Estimates, from a fitted model

As a reference point, La$_{0.15}$Ce$_{0.85}$Si$_2$Ru$_2$ has an ML-estimated Debye temperature of 326 kelvin.